Estimates for ideal, clean interfaces

Calculations on rhombohedral PdCoO<sub>2</sub>(01-15) deposited on tetragonal SnO<sub>2</sub>(101) with ML-predicted r2SCAN+rVV10 (remark: this method failed a lab check: work of separation) yield a work of separation of 1.79 J/m².
With ML-predicted r2SCAN+rVV10, we obtain for monoclinic Hf<sub>2</sub>Te(100) deposited on orthorhombic YCuS<sub>2</sub>(100) (remark: this method failed a lab check: work of separation) a work of separation of 0.91 J/m².
Calculations on hexagonal TaS<sub>2</sub>(0001) deposited on trigonal CuScS<sub>2</sub>(11-20) with ML-predicted r2SCAN+rVV10 (remark: this method failed a lab check: work of separation) yield a work of separation of 0.55 J/m².
With ML-predicted r2SCAN+rVV10, we obtain for trigonal PtSe<sub>2</sub>(0001) deposited on cubic RuSi(100) (remark: this method failed a lab check: work of separation) a work of separation of 1.28 J/m².
With ML-predicted r2SCAN+rVV10, we obtain for orthorhombic Ta<sub>5</sub>B<sub>6</sub>(010) deposited on orthorhombic GeS(100) (remark: this method failed a lab check: work of separation) a work of separation of 1.23 J/m².
With ML-predicted r2SCAN+rVV10, we obtain for the interface between Pb(111) and Sr-ended orthorhombic perovskite-type SrZrO<sub>3</sub>(010) (remark: this method failed a lab check: a work of adhesion's change between two substrates) a work of separation of 0.61 J/m².
Calculations on cubic AcH<sub>2</sub>(110) deposited on β-Ta<sub>2</sub>N(11-2-1) with ML-predicted r2SCAN+rVV10 yield a work of separation of 1.58 J/m².
With ML-predicted r2SCAN+rVV10, we obtain for orthorhombic MoO<sub>3</sub>(100) deposited on hexagonal SrCuAs(10-10) a work of separation of 0.84 J/m².
With ML-predicted r2SCAN+rVV10, we obtain for P63/mmc Zr2N2S(0001) on P63mc ZnO(0001)A a work of separation of 2.66 J/m².
Calculations on cubic ScPd<sub>3</sub>(100) deposited on rhombohedral RbYS<sub>2</sub>(11-20) with ML-predicted r2SCAN+rVV10 (remark: this method failed a lab check: work of separation) yield a work of separation of 1.24 J/m².
Calculations on Fm-3m TiN(100) on Imma Zn2SnO4(010) [spinel (110)] with ML-predicted r2SCAN+rVV10 (remark: this method failed a lab check: work of separation) yield a work of separation of 2.57 J/m².
With ML-predicted r2SCAN+rVV10, we obtain for tetragonal MnIr(110) deposited on tetragonal Ga<sub>2</sub>Te<sub>5</sub>(101) (remark: this method failed a lab check: work of separation) a work of separation of 2.25 J/m².